Surrogate-model predictions

| Formula | Theory | Remark | Work of separation [J/m²] |
|---|---|---|---|
| tetragonal MoO$_{2}$ (001)/marcasite-type CuSe$_{2}$ (010) interface | ML-predicted r²SCAN+rVV10 | - | 1.01 |
| cubic Co$_{2}$MnSi (110)/orthorhombic MoO$_{3}$ (100) interface | ML-predicted r²SCAN+rVV10 | this method failed a lab check: work of separation | 1.32 |
| Fm-3m NdSe(100) on Pm-3m Ti3AlN(110) | ML-predicted r²SCAN+rVV10 | - | 2.32 |
| rock-salt PaAs (100)/rhombohedral KErS$_{2}$ (0001) interface | ML-predicted r²SCAN+rVV10 | this method failed a lab check: work of separation | 0.26 |
| Pmmn Cu3Sn(001) on Fd-3m Ge(100) | ML-predicted r²SCAN+rVV10 | this method failed a lab check: work of separation | 1.53 |
| Fm-3m Pb(111) on P-3m1 MgCl2(0001) | ML-predicted r²SCAN+rVV10 | this method failed a lab check: work of separation | 0.23 |
| tetragonal GeO$_{2}$ (101)/orthorhombic InPO$_{4}$ (010) interface | ML-predicted r²SCAN+rVV10 | - | 0.61 |
| Pm-3m NbIr3(111) on R-3c Cr2O3(01-12) | ML-predicted r²SCAN+rVV10 | this method failed a lab check: work of separation | 2.62 |
| cubic V$_{3}$Si (100)/fcc Pd (100) interface | ML-predicted r²SCAN+rVV10 | - | 4.72 |
| cubic ThN (100)/tetragonal Pd$_{4}$Se (110) interface | ML-predicted r²SCAN+rVV10 | - | 3.59 |
| Ag(001) on KTaO3(110) (cubic perovskite structure) | ML-predicted r²SCAN+rVV10 | this method failed a lab check: a work of adhesion's change between two substrates | 0.7 |
| F-43m InSb(111)A on R-3m RbDyO2(0001) | ML-predicted r²SCAN+rVV10 | - | 0.32 |